These calculated values have been blurred a little, so none is exact

α-Al2O3, single Ge atom replacing Al adjacent to C occupying one O site | approximate HSE06 (remark: C_O–Ge_Al(+4) may not be converged; C_O–Ge_Al(+3) has rearranged away from the named sites; the host may rearrange around C_O–Ge_Al(+4)) | transition level above valence band (+4/+3): 0.53 eV
α-quartz SiO2, Ge_Si-F_i pair | approximate HSE06 (remark: Ge_Si–F_i can rearrange into a lower defect) | position of the 0/-1 level above the VBM: 1.66 eV
zinc-blende AlAs, Be_Al-Be_Al pair | approximate HSE06 | ε(0/-1) above the valence band maximum: 0.45 eV
diamond cubic Si, As-on-Si substitution paired with the As-on-Si substitution at nearest-neighbour distance | approximate HSE06 | +2/+1 ionization level above the VBM: 0.12 eV
zinc-blende GaAs, 1NN complex of one Be atom in place of a host Ga atom with an empty As lattice site | approximate HSE06 (remark: the host may rearrange around Be_Ga–v_As(-2)) | energy of the 0/-2 transition above the valence band top: 1.19 eV
monoclinic HfO2, Lu on Hf's site next to interstitial F | approximate HSE06 (remark: Lu_Hf–F_i(+1) can rearrange into a lower defect; the host may rearrange around Lu_Hf–F_i(+1); a lower state of Lu_Hf–F_i(+1) may be missing; Lu_Hf–F_i(0) can rearrange into a lower defect; the host may rearrange around Lu_Hf–F_i(0); Lu_Hf–F_i can rearrange into a lower defect) | position of the +1/0 level above the VBM: 0.3 eV
Hf0.5Zr0.5O2 in hafnia's polar orthorhombic form, with Hf and Zr in alternate (001) planes, Y at a Zr site next to a vacant O site | approximate HSE06 | energy of the 0/-1 transition above the valence band top: 4.76 eV
bixbyite Sc2O3, Zr_Sc-V_O pair | approximate HSE06 (remark: at or just beyond a band edge in HSE06) | thermodynamic charge transition level (-2/-3) from the valence band: 6.02 eV
monoclinic ZrO2, Al in place of one Zr atom paired with a Hf atom occupying a Zr site | approximate HSE06 (remark: the host may rearrange around Al_Zr–Hf_Zr(+1)) | (+1/0) level measured from the valence band maximum: 0.74 eV
4H-SiC in P63mc, extra, interstitial N atom beside a S atom occupying a C site | approximate HSE06 | transition level above valence band (+1/-1): 2.86 eV
hafnon, HfSiO4, nearest-neighbor pair of interstitial H and P in place of one Si atom | approximate HSE06 (remark: some electrons of P_Si–H_i(-4) may be the host's own; the host may rearrange around P_Si–H_i(-6); some electrons of P_Si–H_i(-6) may be the host's own; P_Si–H_i(-6) may not be converged) | transition level above valence band (-4/-6): 6.88 eV
wurtzite BeO, nearest-neighbour configuration of a single B atom replacing Be and F occupying one O site | approximate HSE06 (remark: B_Be–F_O can rearrange into a lower defect) | transition level above valence band (0/-1): 7.27 eV
rhombohedral LaAlO3, Hf at a site normally held by Al with N occupying one O site as its nearest neighbour | approximate HSE06 (remark: Hf_Al–N_O(+5) is lower with its parts further apart; Hf_Al–N_O(+5) may not be converged; Hf_Al–N_O(+4) has rearranged away from the named sites; Hf_Al–N_O(+4) may not be converged) | thermodynamic charge transition level (+5/+4) from the valence band: 0.49 eV
2H-WSe2, P on the Se site | approximate HSE06 | ε(0/-1) − E_V: 0.36 eV
bulk hexagonal BN, first-neighbour pair formed by the Al-on-B substitution and Mg substituting for B | approximate HSE06 (remark: Al_B–Mg_B(+1) has rearranged away from the named sites; Al_B–Mg_B(0) has rearranged away from the named sites) | E(+1/0) − E_VBM: 0.53 eV
bixbyite In2O3, In vacancy adjacent to one F atom in place of a host O atom | approximate HSE06 (remark: the host may rearrange around F_O–v_In(+2); the host may rearrange around F_O–v_In(+1)) | +2/+1 level, VBM-referenced: 0.32 eV